ML-r2SCAN+rVV10 gives MoSiOH glass (atomic ratio Mo:Si:O:H = 51:8:5:36, mass density 2.285 g cm⁻³) (remark: a learned potential made the glass) a formation energy of 0.04 eV/atom.
ML-r2SCAN+rVV10 predicts that Si–B–O–N glass (21.5 at.% Si, 15.6 at.% B, 56 at.% O and 6.9 at.% N) (remark: a learned potential made the glass) has a formation energy of -2.55 eV/atom.
ML-r2SCAN+rVV10 gives SbSeS glass (atomic ratio Sb:Se:S = 41:31:28) (remark: a learned potential made the glass) a formation energy of -0.20 eV/atom.
ML-r2SCAN+rVV10 gives Bi–Ge–Zn–O glass (26.2 at.% Bi, 8.6 at.% Ge, 4.3 at.% Zn and 60.9 at.% O) (remark: a learned potential made the glass) a formation energy of -1.45 eV/atom.
ML-r2SCAN+rVV10 predicts that Hf–La–O–N glass (30.9 at.% Hf, 7.7 at.% La, 37.4 at.% O and 23.9 at.% N) (remark: a learned potential made the glass) has a formation energy of -2.93 eV/atom.
ML-r2SCAN+rVV10 gives Ge–Sn–Sr–In–O glass (12.8 at.% Ge, 12.1 at.% Sn, 8.4 at.% Sr, 3.3 at.% In and 63.3 at.% O) (remark: a learned potential made the glass) a formation energy of -2.03 eV/atom.
ML-r2SCAN+rVV10 gives amorphous Si66La21Mg13 oxide (remark: a learned potential made the glass) a formation energy of -3.16 eV/atom.
ML-r2SCAN+rVV10 predicts that SiB₀.₀₆₄ glass (mass density 2.456 g cm⁻³) (remark: a learned potential made the glass) has a formation energy of 0.28 eV/atom.